{"formula": "Hf2AlGa3Fe12Ir6", "sg": "P63/mmc", "xc": "ML-DFT-r2SCAN", "absorption cross section per unit volume of a small sphere in water from 400 to 700 nm [μm²/μm³]": 13.3}